This document contains no calculations or measurements, only machine-learned estimates of what each named method would give. Some random noise has been added.

Next is TiN(001) on tetragonal zirconia-structured HfO₂(101) with Mg at 11.1 atoms per nm² between them (remark: not checked against measurements), where estimated DFT (r2SCAN) puts the relaxed separation work at about 0.8 J m⁻².
The estimated hybrid DFT (HSE06) data give the complex binding energy for neutral pair from neutral constituents (isolated defects minus complex) for the (C_Ge–Cr_Ge) defect complex in diamond-cubic germanium (Fd-3m, cubic) as about 1.2 eV.
Turning to an overlayer of TiAl(101) on TaB(111) with 1.2e15 Al atoms per square centimetre at the buried interface (remark: this method has passed no lab check, and failed one on pairs that react), the estimated r2SCAN+rVV10 interfacial work of separation amounts to 3.04 J m⁻².
Estimated hybrid DFT (HSE06) | a substitutional N impurity at the O site complexed with a substitutional Si impurity at the O site in hexagonal lanthanum(III) oxide (P3̄m1) | binding energy (neutral defects, energy cost of separating the pair) | 1.5 eV
